Estimates, from a fitted model

# ML-estimated band gap [eV]; ML-estimated compression modulus [gigapascals]; ML-estimated highest phonon frequency [cm⁻¹]
Al3 Co2 Mg12 Nb3 O26 3.15 163 812
ordered Hg1.5Zn0.5TeCl2 2.58 24.6 311
Rb0.25Cs1.75TiCl6 2.47 12.6 360
Ag3 In4 S14 Ti3 Tl1 1.37 46.1 405
Li3.96Mn1.04TeO6 2.98 100 693
orthorhombic Sr0.4Ba0.6ZnSiTe4 (Ama2) 1.60 27.3 379
Cu2 Rb1 S6 Te1 1.81 27.9 432
Ga1.65Cu0.74S2.26 2.33 76 377